Properties predicted by machine learning for materials that may not exist (not simulated directly)

## tetragonal Hf2Ti2MoO11(1 1 0) slab (space group I4_1md, No. 109), from the bulk band edges
ML-r2SCAN results
IP: 7.62 eV

## PoSnO4 (space group Cmmm), (130) surface, from the bulk band edges
ML-r2SCAN results
IP: 6.18 eV

## monoclinic Mg2Cd2TeSe3(3 0 -1) slab (space group C2, No. 5), from the bulk band edges
ML-r2SCAN+rVV10 results
IP: 6.15 eV

## AgCu2TaTe4 (space group P-42m), (001) surface, from the bulk band edges
ML-HSE06 results
IP: 4.53 eV

## trigonal CuZn10GaS12(11-22) slab (space group P31m, No. 157), from the bulk band edges
ML-r2SCAN+rVV10 results
IP: 5.32 eV

## tetragonal CsNa3Li12Ge4O16(0 0 1) slab (space group I4/m, No. 87), from the bulk band edges
ML-r2SCAN results
IP: 5.19 eV

## monoclinic Ge2Si2O7(0 0 1) slab (space group P2_1, No. 4), from the bulk band edges
ML-r2SCAN results
IP: 7.28 eV

## orthorhombic Ba3SbP(0 0 1) slab (space group Pnma, No. 62), from the bulk band edges
ML-HSE06 results
IP: 2.61 eV